Machine-learning estimates for materials that may not exist (not calculations).

ML-DFT-HSE06 predicts that rhombohedral Fr3KReCl30 [R-3m] has a predicted bandgap of 2.03 eV.
ML-RPBE gives the trigonal In2Zr2Ta2N3(0001) surface [P-3m1] a chlorine adsorption energy calculated with the RPBE functional of -0.72 eV.